Learned estimates of DFT results for known or invented materials (not first-principles results).

According to ML-r2SCAN on a learned potential's paths, niobium interstitial migration in intermetallic Nb2MnAl (I4mm, tetragonal) (path: the easiest) has a migration barrier of 0.41 eV.
At the ML-r²SCAN level, CsCa(BH4)3 (Pna21) shows a mean electron mass of 1.74 m_e.
According to ML-r2SCAN+rVV10, the (100) facet of lanthanum iridium antimonide (LaIr4Sb12) (P42/mcm, tetragonal) has a surface energy of 1.00 J/m2.
According to ML-r2SCAN+U+rVV10, cesium thallium iodide (CsTlI3) (C2/c, monoclinic) has a hole mass of 0.75 m_e.